# Values estimated by a neural network for real and hypothetical materials (not simulated directly)

According to ML-r2SCAN+SOC, C12H16AlN6O2S2 (space group P-1) has a r2SCAN gap with the coupling of 2.40 eV.
According to ML-r2SCAN+SOC, HfAc2S5 (space group Pnma) has a r2SCAN gap with the coupling of 1.70 eV.
At the ML-r2SCAN+SOC level, Cs10K2Rb3V5O20 (space group Cm) shows a r2SCAN gap with the coupling of 3.55 eV.
According to ML-r2SCAN+SOC, CaAlO(AsO4) (space group C2/c) has a r2SCAN gap with the coupling of 3.78 eV.